# Properties predicted by machine learning for known or invented materials (not calculations)

Calculations on amorphous Ca0.47Zr0.41Al0.12O0.66N0.54 with ML-r2SCAN+rVV10 (remark: a learned potential made the glass) yield a tensile modulus of 102 GPa.
Calculations on the (0001) surface of Bi2Ge2S5 in P-3m1 with ML-r2SCAN+D4 yield a valence band maximum below the vacuum level of 6.04 eV.